Estimates for ideal, clean interfaces

With ML-estimated r2SCAN+rVV10, we obtain for ZrRu(110) [Pm-3m]/PbBrF(001) [P4/nmm] (remark: this method failed a lab check: work of separation) a separation work of 1.11 J/m².

Calculations on ScS(100) [Fm-3m]/PdCoO2(01-15) [R-3m] with ML-estimated r2SCAN+rVV10 yield a separation work of 3.19 J/m².